Estimated by a model fitted to DFT

At the ML-estimated HSE06 level, K in an interstitial position complexed with a Si vacancy defect in alpha-quartz silicon dioxide (remark: shallow levels aren't counted) shows a transition level ε(3−/2−) measured from the VBM of 5.34 eV.

According to estimated HSE06, N in an interstitial position complexed with Al-site As in α-aluminum oxide (remark: shallow levels aren't counted) has a transition level ε(3−/−) measured from the VBM of 6.56 eV.

According to ML-estimated HSE06, a vacancy of Zr next to interstitial O in HfZrO4 (Pc) (an ordered alloy) (remark: shallow levels aren't counted) has a transition level ε(0/2+) measured from the VBM of 1.04 eV.

At the ML-HSE06 level, Mn in an interstitial position complexed with Cu in an interstitial position in rutile titania (remark: shallow levels aren't counted) shows a transition level ε(6+/7+) measured from the VBM of 0.04 eV.

According to ML-HSE06, O-site N complexed with Hf-site As in monoclinic hafnia (#14) (remark: shallow levels aren't counted) has a transition level ε(0/4+) measured from the VBM of 1.57 eV.

At the surrogate HSE06 level, Si-site Sb complexed with Si-site S in zincblende Si₀.₅Ge₀.₅ (#216) (atomically ordered alloy) (remark: shallow levels aren't counted) shows a transition level ε(2+/3+) measured from the VBM of 0.1 eV.

At the ML-HSE06 level, Se on Si's site next to interstitial Cu in diamond cubic Si (Fd-3m) (remark: shallow levels aren't counted) shows a transition level ε(0/+) measured from the VBM of 0.89 eV.

At the ML-estimated HSE06 level, Si-site N complexed with C-site F in 4H-silicon carbide (#186) (remark: shallow levels aren't counted) shows a transition level ε(−/0) measured from the VBM of 2.87 eV.

At the ML-predicted HSE06 level, Sb on Zn's site next to interstitial H in ZnTe (F-43m) (remark: shallow levels aren't counted) shows a transition level ε(0/2+) measured from the VBM of 0.67 eV.

At the surrogate HSE06 level, W-site Re complexed with W-site Ga in tungstenite (tungsten disulphide) (#194) (remark: shallow levels aren't counted) shows a transition level ε(−/0) measured from the VBM of 0.07 eV.

According to ML-estimated HSE06, Be on In's site next to interstitial C in zinc-blende InP (F-43m) (remark: shallow levels aren't counted) has a transition level ε(−/0) measured from the VBM of 1.16 eV.

At the ML-predicted HSE06 level, Ga-site Lu complexed with Ga-site Cu in gallium(III) arsenide (remark: shallow levels aren't counted) shows a transition level ε(−/0) measured from the VBM of 0.21 eV.